Calculated results with some random noise added

[approximate HSE06 hybrid DFT] 4H-silicon carbide, defect pair of a chlorine-for-carbon substitution and a scandium-for-silicon substitution: association energy (> 0 is attractive) for Cl_C^0 + Sc_Si^1- ⇌ (Cl_C–Sc_Si)^1- = 1.18 eV
[approximate HSE06 hybrid DFT] monoclinic HfO2 in P21/c, C on O's site next to Ca on Hf's site: (1−/3−) thermodynamic transition level above the valence band edge = 3.98 eV
[approximate HSE06 hybrid DFT] monoclinic ZrO2 in P21/c, Si on Zr's site next to a vacancy of Zr (remark: the host may rearrange around Si_Zr–v_Zr(0); the host may rearrange around v_Zr(0); v_Zr can rearrange into a lower defect): association energy (> 0 is attractive) for Fermi level at the host's own trapped hole's level = -0.05 eV